This document contains no calculations or measurements, only machine-learned estimates of what each named method would give. Some random noise has been added.

The table lists the ML-r2SCAN+rVV10 relaxed interfacial work of separation for the Au(111)-on-C40-structured VSi2(0001) interface carrying an amount of Cr equivalent to 1/4 ML (remark: this method has passed no lab check, and failed one on pairs that react) as 2.8 J m⁻².
With exchange and correlation described by ML-r2SCAN, the relaxed work of adhesion for Pb(111) on β-YF3-structured YF3(111) with an amount of C equivalent to 0.91 ML between them (remark: not checked against measurements) is 0.2 J m⁻².
The table lists the ML-r2SCAN+rVV10 work of separation (relaxed separated slabs minus the joined interface, per unit area, with the impurity on its preferred side) for Mo(110) on zircon-structured ScPO4(100) with P at an areal density of 13.2 nm^-2 trapped beneath the film (remark: this method failed a lab check: a work of adhesion's change between two substrates) as 0.49 J m⁻².
The predicted work of separation for the Ni(001)-on-Ta-terminated TaN(0001) (ε-TaN type) interface carrying 11.8 atoms of P per square nanometre (remark: this method has passed no lab check, and failed one on pairs that react), using ML-r2SCAN+rVV10, is 3.5 J m⁻².
The ML-r2SCAN functional places the film-substrate work of separation (including relaxation, with the impurity remaining on the surface where it is more stable) for Pt(111)/O-terminated delafossite-structured PtCoO2(0001) with 10.4 atoms/nm² of B between film and substrate (remark: not checked against measurements) at 4.0 J m⁻².
Entry for a film of Co(0001) on molybdenum disilicide-structured WSi2(001) with Mg at 13.0 atoms per nm² at the interface (remark: not checked against measurements): ML-r2SCAN work of separation after relaxation = 2.1 J m⁻².
The predicted relaxed separation work (lower of the values for leaving the impurity on the film or on the substrate) for MnP-structured NiGe(011) covered first with a sheet density of 9.8e14 B atoms per cm² and then with Cr(110) (remark: this method has passed no lab check, and failed one on pairs that react), using ML-r2SCAN+rVV10, is about 3.4 J m⁻².
If ML-r2SCAN is used for the Ag(111)/ruthenium diboride-structured OsB2(210) boundary decorated with 3.8 atoms of P per square nanometre (remark: not checked against measurements), the resulting relaxed film-substrate work of separation is 0.8 J m⁻².
The relaxed separation work (lower of the values for leaving the impurity on the film or on the substrate) for Pd-terminated delafossite-structured PdCoO2(0001) coated with Pt(001), with B at a coverage of 1.00 ML at the boundary (remark: this method has passed no lab check, and failed one on pairs that react), according to ML-r2SCAN+rVV10, is 4.5 J m⁻².
